Pt3Rh5S12Zn in F-43m, no. 216; ML-r²SCAN; DOS(E_F) 0.468 per eV per atom
GeNaPSe in P3m1, no. 156; ML-r2SCAN+rVV10 and r2SCAN; maximum energy harvesting figure of merit 3.69 GPa